Approximate values from a learned model:

We ran ML-r2SCAN+rVV10 with HSE06 band edges on IrO2 (110)/ML WSi2N4 (remark: this method failed a lab check) and found that its electron injection barrier is 2.16 eV.
We ran ML-r2SCAN+rVV10 with HSE06 band edges on Ima2 Ba2In2O5(100) on Fd-3m Si(110), fit 2 and found that its valence-band offset (Ba2In2O5 minus Si) is -1.06 eV.
When tetragonal Ga2TaGe2 [P4mm] is calculated with ML-r2SCAN, the plasma energy is 4.75 eV.
When monoclinic La12H22CdO14(011) surface [C2] (from the bulk band edges) is calculated with ML-r2SCAN+rVV10, the ionization potential is 4.57 eV.
We ran ML-r2SCAN with HSE06 band edges on a Ni atom occupying an Al lattice site (NiAl) in hexagonal IrAl3Sc2Ba6O15 [P-6m2] (at the chemical potential limit most favorable to the defect) (remark: further charges may be stable) and found that its formation energy with the Fermi level at midgap is -0.45 eV.
When triclinic Ru4Fe2Sr3 [P-1] is calculated with ML-r2SCAN+rVV10, the G is 28.7 GPa.
When melt-quenched amorphous H5P5Te90 is calculated with ML-r2SCAN with HSE06's shift (remark: a learned potential made the glass; this method failed a lab check), the predicted Tauc gap energy ET is 0.52 eV.
When triclinic C16H15NO3(010) surface [P-1] is calculated with ML-r2SCAN+rVV10, the ionization potential is 5.23 eV.